Machine-learning estimates, not calculations

formula & case & method & result \\
\hline
m-HfO2 & cadmium atom occupying a hafnium site paired with a Zr_Hf substitution & estimated HSE06 & binding energy of the complex formed via Cd_Hf(0) + Zr_Hf(0) → Cd_Hf–Zr_Hf(0) 0.07 eV \\
α-Al2O3 & lithium replacing an aluminum atom beside a carbon atom occupying an oxygen site & ML-predicted HSE06 & binding energy of the +2 complex 4.55 eV \\